# Predictions of a model fitted to DFT for known or invented materials (not calculations)

Y8Au2Ge (Cm); ML-r2SCAN meta-GGA; ω_p,max: 1.69 eV
NiCu2SnTe4 (I222); ML-r2SCAN+rVV10; SOC-corrected formation energy: -0.08 eV atom⁻¹
Fe31O48 (R3); ML-r2SCAN+U shifted to the HSE06 gap; Abbe's number: 8.5
HgMgS (Hg content 6.25%)/SiGe (Ge content 81.25%) interface, (001) orientation, at the in-plane lattice constant of Ge; ML-HSE06 + spin-orbit coupling; predicted band gap of Si0.1875Ge0.8125: 0.87 eV
tetragonal zirconia(001)/lanthanum hafnate (110) interface; ML-r2SCAN+rVV10; shortest interatomic distance across the interface: 2.04 Å
CeWO3(SeO3) (P2_1/c); ML-r2SCAN shifted to the HSE06 gap; predicted absorption onset relative to the band gap: 0.041 eV
K4OF2 (Pbam); ML-r2SCAN + spin-orbit coupling; conduction band spin splitting parameter α_c: 0.0000 eV Å
ordered Ba0.75Sr2.25AsI2 (C2/m); ML-r2SCAN+rVV10; volume-specific absorption cross-section σ_abs/V of a small sphere in H₂O (700–1350 nm): 12.0 μm²/μm³
K2Mg6Sc5Nb2S16 (P6_3/mmc); ML-r2SCAN meta-GGA; reflectivity at 550 nm: 19.5 %
ordered Na2VBr0.75Cl0.25O3 (Pba2); ML-r2SCAN meta-GGA; energy separation ΔE to the next valence band: 0.001 eV
Sr4CdS5 (I4); ML-r2SCAN and r2SCAN+rVV10; reflectivity below the band gap: 0.140
NaP4O8 (Cm); ML-r2SCAN+U; elastic modulus (E): 39.6 GPa
indium(101)/Al-terminated Ti2AlC(0001); ML-r2SCAN+rVV10; equilibrium interfacial distance d_0: 2.49 Å
glassy Sn0.54B0.29Si0.17O0.74N0.74; ML-r2SCAN+rVV10 (remark: a learned potential made the glass); mean cation coordination number: 4.39
Sr3Rh4As4 (Pmmm); ML-r2SCAN meta-GGA; density of states at the Fermi level: 0.480 per eV per atom
La2Ca2Pd3 (I2_13); ML-r2SCAN meta-GGA; cohesive energy per atom: 4.13 eV atom⁻¹